# Properties predicted by machine learning

Formula	Symmetry	Method	ε″ (interband, 3 eV)
Co4ZrIr4	I4/mmm	ML-DFT (r2SCAN)	20.5
AlAuCuMn	F-43m, No. 216	ML-DFT (r2SCAN)	10.9